Estimates from a network trained on simulations for possibly hypothetical materials.

| formula | functional | remark | result |
|---|---|---|---|
| SrS2(100) with a Bi2O3(11-1) overlayer | ML-r²SCAN+rVV10 with HSE06 band edges | - | valence band step from SrS2 to Bi2O3 -1.5 eV |
| AlInN2(010) [wurtzite (10-10)] with a CaPdF6(01-12) overlayer, fit 2 | ML-r²SCAN+rVV10 with HSE06 band edges | - | valence band step from AlInN2 to CaPdF6 -2.8 eV |
| ZnSe(100) with a Lu2WO6(001) overlayer | ML-r²SCAN+rVV10 with HSE06 band edges | - | valence band step from ZnSe to Lu2WO6 -2.9 eV |
| F-43m GaAs(110) on F-43m GaAs(110), fit 2 | ML-r²SCAN+rVV10 with HSE06 band edges | - | valence band step from the substrate to the film 0.0 eV |
| R-3m RbTmS2(0001) on F-43m YPtSb(110) | ML-r²SCAN+rVV10 with HSE06 band edges | 4f levels left out | valence band step from YPtSb to RbTmS2 -0.4 eV |
| PrNbO4(22-1) with a Sr4As2O(001) overlayer | ML-r²SCAN+rVV10 with HSE06 band edges | 4f levels left out | valence band step from PrNbO4 to Sr4As2O 3.5 eV |
| ZnF2(100) with a GaO2H(100) overlayer, fit 3 | ML-r²SCAN+rVV10 with HSE06 band edges | - | valence band step from ZnF2 to GaO2H 1.1 eV |
| AlInAs2(100) [zincblende (110)] with a Cu2ZnGeS4(001) overlayer | ML-r²SCAN+rVV10 with HSE06 band edges | - | valence band step from AlInAs2 to Cu2ZnGeS4 0.1 eV |
| Ge(110) with a CaTe(100) overlayer | ML-r²SCAN+rVV10 with HSE06 band edges | - | valence band step from Ge to CaTe -1.1 eV |
| tetragonal BaTiO3(110) with a ThOS(001) overlayer | ML-r²SCAN+rVV10 with HSE06 band edges | - | valence band step from BaTiO3 to ThOS 1.4 eV |
| P212121 BaSiO3(001) on Pnma P2O5(100) | ML-r²SCAN+rVV10 with HSE06 band edges | - | valence band step from P2O5 to BaSiO3 4.0 eV |
| CuGaS2(101) with a ZrS3(001) overlayer | ML-r²SCAN+rVV10 with HSE06 band edges | - | valence band step from CuGaS2 to ZrS3 -1.0 eV |
| P-3m1 HfS2(0001) on Pna21 ZnCl2(010) | ML-r²SCAN+rVV10 with HSE06 band edges | - | valence band step from ZnCl2 to HfS2 2.0 eV |
| I23 Bi12SiO20(100) on Pnma LaScO3(001) | ML-r²SCAN+rVV10 with HSE06 band edges | - | valence band step from LaScO3 to Bi12SiO20 0.2 eV |
| FeSi(100) with a WSe2(0001) overlayer | ML-r²SCAN+rVV10 with HSE06 band edges | - | valence band step from FeSi to WSe2 -0.1 eV |
| CaCN2(11-20) with a cubic GeTe(100) overlayer | ML-r²SCAN+rVV10 with HSE06 band edges | - | valence band step from CaCN2 to GeTe 2.2 eV |
| cubic C(110) with a PbBr2(100) overlayer | ML-r²SCAN+rVV10 with HSE06 band edges | - | valence band step from C to PbBr2 -0.1 eV |
| Cu2S(100) with a BaCu2O2(001) overlayer | ML-r²SCAN+rVV10 with HSE06 band edges | - | valence band step from Cu2S to BaCu2O2 -0.1 eV |
| SnO(001) with an AlInP2(112) [zincblende (110)] overlayer | ML-r²SCAN+rVV10 with HSE06 band edges | - | valence band step from SnO to AlInP2 -0.6 eV |
| hexagonal CuAlO2(10-10) with a GeF2(100) overlayer | ML-r²SCAN+rVV10 with HSE06 band edges | - | valence band step from CuAlO2 to GeF2 -1.2 eV |
| hexagonal BN(0001) with an YI3(0001) overlayer | ML-r²SCAN+rVV10 with HSE06 band edges | - | valence band step from BN to YI3 0.0 eV |
| Bi2TeO5(100) with a Ca2Ge(011) overlayer | ML-r²SCAN+rVV10 with HSE06 band edges | - | valence band step from Bi2TeO5 to Ca2Ge 2.8 eV |
| Ge(110) with an AlSb(110) overlayer | ML-r²SCAN+rVV10 with HSE06 band edges | - | valence band step from Ge to AlSb -0.7 eV |
| Immm Li2PdO2(001) on Fm-3m BaO(100) | ML-r²SCAN+rVV10 with HSE06 band edges | - | valence band step from BaO to Li2PdO2 -0.1 eV |
| Ca2Ge(011) with a RuP2(010) overlayer | ML-r²SCAN+rVV10 with HSE06 band edges | - | valence band step from Ca2Ge to RuP2 -1.0 eV |
| SrTiO3(100) with a CuGaTe2(110) overlayer | ML-r²SCAN+rVV10 with HSE06 band edges | - | valence band step from SrTiO3 to CuGaTe2 2.6 eV |
| BaS(100) with a ZnSe(110) overlayer | ML-r²SCAN+rVV10 with HSE06 band edges | - | valence band step from BaS to ZnSe 0.4 eV |
| Zn3P2(100) with an InGaSb2(001) [zincblende (100)] overlayer, fit 2 | ML-r²SCAN+rVV10 with HSE06 band edges | - | valence band step from Zn3P2 to InGaSb2 0.4 eV |
| P42/mnm MgF2(100) on I-42d AgGaTe2(101) | ML-r²SCAN+rVV10 with HSE06 band edges | - | valence band step from AgGaTe2 to MgF2 -6.2 eV |
| P-6m2 InSe(0001) on P63/mmc MoSe2(0001) | ML-r²SCAN+rVV10 with HSE06 band edges | - | valence band step from MoSe2 to InSe -0.3 eV |
| Mg2Sn(111) with a FeP2(010) overlayer | ML-r²SCAN+rVV10 with HSE06 band edges | - | valence band step from Mg2Sn to FeP2 -1.2 eV |
| F-43m AlSb(110) on P63mc InN(10-10) | ML-r²SCAN+rVV10 with HSE06 band edges | - | valence band step from InN to AlSb 1.0 eV |